Machine-learning estimates, not calculations

## anatase TiO2, interstitial Bi atom [+5]
ML-estimated r2SCAN results
migration barrier: 2.05 eV

## β-Si3N4, Ge on Si's site next to Nb on Si's site
ML-HSE06 results
pair binding energy for a Fermi level at mid-gap: 0.02 eV

## bixbyite In2O3, substitutional Ni on the In site immediately neighbouring Sn on the In sublattice
ML-predicted HSE06 results
binding energy of the complex formed via Ni_In(-1) + Sn_In(+1) → Ni_In–Sn_In(0): 0.36 eV

## polar orthorhombic HfO2 (Pca21), Na on the Hf sublattice with one I atom in place of a host O atom as its nearest neighbour
estimated HSE06 results
binding energy with pair and constituents neutral: 6.77 eV

## diamond, complex of Be replacing a C atom and a Li_i interstitial
ML-predicted HSE06 results
binding energy, neutral complex from neutral partners: 6.39 eV

## Hf0.5Zr0.5O2 in hafnia's polar orthorhombic form, with Hf and Zr in alternate (001) planes, nearest-neighbor pair of a vacancy on the zirconium site and a lanthanum atom occupying a hafnium site
ML-estimated HSE06 results
remark: shallow levels aren't counted
+1/0 charge-state transition energy above the VBM: 0.82 eV

## alpha-quartz SiO2 (P3221), complex of C substituting for Si and Br on the O sublattice at nearest-neighbour separation
surrogate HSE06 results
binding energy with the Fermi level at the conduction band's bottom: 1.54 eV

## diamond cubic Si (Fd-3m), complex of an In_Si substitution and palladium replacing a silicon atom
ML-predicted HSE06 results
remark: shallow levels aren't counted
transition level above valence band (0/-1): 0.76 eV